1. molybdenum(110)/single-layer antimony telluride: ML-r2SCAN+rVV10 unrelaxed work of separation 2.92 J/m²
2. palladium(110)/single-layer antimonene: ML-r2SCAN+rVV10 unrelaxed work of separation 3.13 J/m²